Surrogate-model predictions

Formula & Theory & Work of separation per unit area [J/m²] \\
\hline
Fd-3m Lu2Sn2O7(110) on F-43m CuI(110) & surrogate r2SCAN+rVV10 & 0.43 \\
Zr2Si(101) covered by ZrN(100) & surrogate r2SCAN+rVV10 & 2.68 \\